Calculated results with some random noise added

α-Al2O3 (R-3c), Si on Al's site next to a vacancy of Al by approximate HSE06 (remark: Si_Al–v_Al(+2) can rearrange into a lower defect; the host may rearrange around Si_Al–v_Al(+2); Si_Al–v_Al can rearrange into a lower defect) => +2/+1 ionization level above the VBM 0.7 eV
polar orthorhombic HfO2, one O atom in an interstitial position and a single Si atom replacing Hf on neighbouring sites by approximate HSE06 => ε(+1/0) − E_V 0.96 eV